Machine-learning estimates, not calculations

When Cmcm NiB(010) on I4/mmm TiGa3(001) is calculated with surrogate r2SCAN+rVV10, the work of separation is 3.1 J/m².
When B2 NdCd (100) on a cubic Co$_2$MnSi (211) substrate is calculated with surrogate r2SCAN+rVV10, the work of separation is 3.5 J/m².
We ran surrogate r2SCAN+rVV10 on Pm-3m CsAu(110) on Fm-3m PbSe(110) and found that its work of separation is 0.7 J/m².
We ran surrogate r2SCAN+rVV10 on rhombohedral CdCN$_2$ (01$\bar{1}$2) on a trigonal Rb$_2$PtC$_2$ (10$\bar{1}$0) substrate and found that its work of separation is 0.4 J/m².